According to ML-r²SCAN, La3NiSTe (space group Immm, orthorhombic) has a reflectance at 650 nm of 32.6 %.

According to ML-r²SCAN, Sc14CuGeSb3As3P6 (space group P-6m2) has a reflectance at 650 nm of 40.5 %.

According to ML-r²SCAN, As4NiW3 (space group Pm, monoclinic) has a reflectance at 650 nm of 49.5 %.

According to ML-r²SCAN, Ga6RhW (space group I4/mmm, tetragonal) has a reflectance at 650 nm of 51.8 %.

According to ML-r²SCAN, CuSi2Ti (space group P4/mmm, tetragonal) has a reflectance at 650 nm of 54.7 %.

At the ML-r²SCAN level, IrPt2Y3Zn3 (space group P-62m, hexagonal) shows a reflectance at 650 nm of 59.3 %.

According to ML-r²SCAN+rVV10, Gd4SSiTe2 (space group I-42m, tetragonal) has a reflectance at 650 nm of 31.7 %.

At the ML-r²SCAN level, B2C5GeZr2 (space group P4/mbm, tetragonal) shows a reflectance at 650 nm of 43.6 %.

According to ML-r²SCAN, Mg4MnGa4Co8Rh (space group I4/mcm) has a reflectance at 650 nm of 53.3 %.

According to ML-r²SCAN, Ag2Ca8Pd (space group C2/m, monoclinic) has a reflectance at 650 nm of 72.5 %.

At the ML-r²SCAN+rVV10 level, BiMn2Se4Tl (space group P2/m, monoclinic) shows a reflectance at 650 nm of 44.5 %.

At the ML-r²SCAN level, LaYO2 (space group P4/mmm) shows a reflectance at 650 nm of 66.0 %.

According to ML-r²SCAN, AlAu8Co7Mg8Ti8 (space group P63/mmc, hexagonal) has a reflectance at 650 nm of 57.3 %.

According to ML-r²SCAN, CaFeGa4Ni2 (space group R-3m, rhombohedral) has a reflectance at 650 nm of 56.0 %.

According to ML-r²SCAN, Ca2Pd2In (space group Immm) has a reflectance at 650 nm of 61.9 %.

According to ML-r²SCAN, Ba3Mg2Ag6PPt9 (space group C2) has a reflectance at 650 nm of 53.2 %.

According to ML-r²SCAN, BaCaIr (space group P4/nmm, tetragonal) has a reflectance at 650 nm of 45.5 %.

At the ML-r²SCAN level, B2MgNi5 (space group Immm, orthorhombic) shows a reflectance at 650 nm of 62.9 %.

According to ML-r²SCAN, Ba2BiPt4Sn3 (space group P-4m2, tetragonal) has a reflectance at 650 nm of 62.5 %.

According to ML-r²SCAN, PtB2 (platinum diboride) (space group I41/amd, tetragonal) has a reflectance at 650 nm of 51.7 %.

At the ML-r²SCAN level, As2CaRu2 (space group I4/mmm, tetragonal) shows a reflectance at 650 nm of 45.6 %.

At the ML-r²SCAN+rVV10 level, S3SbSc6Te2 (space group C2/m, monoclinic) shows a reflectance at 650 nm of 39.2 %.

According to ML-r²SCAN, AlGaMgV (space group F-43m, cubic) has a reflectance at 650 nm of 51.7 %.

At the ML-r²SCAN level, Ca2CuIrN2 (space group Pmmm, orthorhombic) shows a reflectance at 650 nm of 46.0 %.